Rough figures, taken from calculations and perturbed at random.

We report the approximate DFT-r2SCAN strongest segregation energy for bromine in silver at 650 K as -1.09 eV.
For the upper-bound migration barrier for 3D percolation for Mn<sub>i</sub> diffusion in θ-Al<sub>2</sub>O<sub>3</sub> (neutral, unpaired electrons: 3), the approximate DFT-r2SCAN value is 2.58 eV.
Entry for Co migration by the interstitial mechanism in Ga2O3 (C2/m, β-phase, charge +1, unpaired electrons: 2): approximate DFT-HSE06 E<sub>m</sub> along [0 1 0] = 0.23 eV.
For the valence band offset of Ge<sub>2</sub>Sb<sub>2</sub>Te<sub>5</sub> with respect to InAs for the GST (0001)/indium arsenide (111)A heterojunction, the approximate r2SCAN+rVV10 with HSE06 band edges value is -0.7 eV.
